Surrogate-model predictions for materials that may not exist

PtO₂(010)/AlTaO₄(010) heterojunction; ML-r²SCAN+rVV10 with HSE06 band edges; valence offset (film less substrate): 0.8 eV
LaOF(101)/K₂S₃(010) heterojunction; ML-r²SCAN+rVV10 with HSE06 band edges; valence offset (film less substrate): -1.9 eV
Pm-3m LaAlO3(110) on R-3c Ga2O3(01-12); ML-r²SCAN+rVV10 with HSE06 band edges; valence offset (film less substrate): 0.4 eV
RbErS₂(101̄4)/IrO₂(110) heterojunction, fit 2; ML-r²SCAN+rVV10 with HSE06 band edges (remark: 4f levels left out); valence offset (film less substrate): 0.4 eV